Q: What does ML-r2SCAN give for Sr2CoZn3Ge4 (space group No. 115)?
A: The interband ε2 (2 eV) is 15.6.

Q: What does ML-r2SCAN give for Sc4GeNbS2 (space group No. 10)?
A: The interband ε2 (2 eV) is 15.2.

Task: estimate the ML-r2SCAN result for AsFe4Nb (space group No. 191).
Answer: interband ε2 (2 eV) 26.0

Q: What does ML-r2SCAN+rVV10 give for Sc3Si4Bi3 (space group Pmmn)?
A: The interband ε2 (2 eV) is 25.1.

Task: estimate the ML-r2SCAN result for Nb4MgInO (space group No. 8).
Answer: interband ε2 (2 eV) 23.3

Task: estimate the ML-r2SCAN result for Ba2Pd5As2 (space group No. 123).
Answer: interband ε2 (2 eV) 12.2

Q: What does ML-r2SCAN give for HPd2Ge (space group No. 225)?
A: The interband ε2 (2 eV) is 8.8.

Q: What does ML-r2SCAN give for Sr2Rh3PtTi4 (space group P-4m2)?
A: The interband ε2 (2 eV) is 16.4.

Task: estimate the ML-r2SCAN result for PaFeSi2Ru (space group No. 107).
Answer: interband ε2 (2 eV) 19.9

Q: What does ML-r2SCAN+rVV10 give for Y6Mg3Sn3AuSe8 (space group I-4m2)?
A: The interband ε2 (2 eV) is 6.8.

Task: estimate the ML-r2SCAN result for Sc2PN (space group P2/m).
Answer: interband ε2 (2 eV) 9.2

Task: estimate the ML-r2SCAN+rVV10 result for NiSb2Te4 (space group No. 63).
Answer: interband ε2 (2 eV) 29.6

Task: estimate the ML-r2SCAN result for CuBr6 (space group No. 123).
Answer: interband ε2 (2 eV) 2.27

Task: estimate the ML-r2SCAN result for Ti2Ga6Fe2Ir13 (space group No. 123).
Answer: interband ε2 (2 eV) 26.8

Task: estimate the ML-r2SCAN result for Hf5Co2Bi2H6 (space group No. 139).
Answer: interband ε2 (2 eV) 17.5

Task: estimate the ML-r2SCAN result for Mn2CuAl (space group Cmcm).
Answer: interband ε2 (2 eV) 18.5